{"compound": "film of Zn (0001) on TiB2 (0001)", "method": "ML-r²SCAN+rVV10", "remark": "this method failed a lab check", "work of separation [J/m²]": 3.58}
{"compound": "Fm-3m AcH2(111) on Pnma GeS(001)", "method": "ML-r²SCAN+rVV10", "remark": "this method failed a lab check", "work of separation [J/m²]": 1.30}
{"compound": "film of rock-salt NbN (100) on NbAu2 (10-10)", "method": "ML-r²SCAN+rVV10", "remark": "this method failed a lab check", "work of separation [J/m²]": 3.30}
{"compound": "film of CaCd2P2 (0001) on MgI2 (0001)", "method": "ML-r²SCAN+rVV10", "remark": "this method failed a lab check", "work of separation [J/m²]": 0.30}